Predictions of a model fitted to DFT for known or invented materials.

We ran ML-r2SCAN on an isolated Ge impurity in body-centered tetragonal indium and found that its heat of solution with respect to the pure elemental solute is 0.75 eV.
When Ir₂Ni₅Mo₂(1̄12) surface (space group P1̄) is calculated with ML-r2SCAN, the E_vac − E_F is 5.07 eV.